Q: What does ML-r2SCAN+U and HSE06 give for CoTeO$_{4}$ (Cmcm, No. 63)?
A: The static dielectric constant κ is 10.

Q: What does ML-r2SCANh give for Cs$_{2}$GeO$_{2}$ (P$\bar{1}$, No. 2)?
A: The static dielectric constant κ is 9.

Q: What does ML-DFT-r2SCAN give for LiBa2La5O10 (P21/m)?
A: The static dielectric constant κ is 31.

Q: What does ML-r2SCAN+U and HSE06 give for SrZnCdF6 (P-31c)?
A: The static dielectric constant κ is 7.